Calculated results with some random noise added

compound & symmetry & case & method & remark & result \\
\hline
HfZrO4 & Pc & F replacing an O atom next to Ta at a Hf site, an ordered alloy & approximate HSE06 & - & +1/-2 level, VBM-referenced 4.36 eV \\
monoclinic ZrO2 & - & substitutional Si on the Zr sublattice next to an Y_Zr substitution & approximate HSE06 & - & 0/-1 ionization level above the VBM 1.33 eV \\
α-Al2O3 & R-3c & nearest-neighbor pair of yttrium in place of one aluminum atom and substitutional chlorine on the oxygen sublattice & approximate HSE06 & the host may rearrange around Cl_O–Y_Al(-1) & +1/-1 ionization level above the VBM 8.55 eV \\
monoclinic Ga2O3 & - & Mo on Ga's site & approximate HSE06 & - & thermodynamic charge transition level (+3/+2) from the valence band 1.1 eV \\
monoclinic HfO2 & - & one Sr atom in place of a host Hf atom and a vacancy left by a missing O atom on neighbouring sites & approximate HSE06 & the host may rearrange around Sr_Hf–v_O(+2); a lower state of Sr_Hf–v_O(+2) may be missing & ε(+2/0) − E_V 0.67 eV \\
α-quartz SiO2 & - & Li interstitial beside Al substituting for Si & approximate HSE06 & some electrons of Al_Si–Li_i(-2) may be the host's own & transition level above valence band (0/-2) 7.68 eV \\
wurtzite AlN & - & Li_Al substitution next to a titanium atom occupying an aluminum site & approximate HSE06 & - & -1/-2 charge-state transition energy above the VBM 4.45 eV \\